Surrogate-model predictions

Pnma BaCeO3(001) on I-42d CdSnAs2(110); ML-predicted r²SCAN+rVV10; ideal work of separation 1.2 J m-2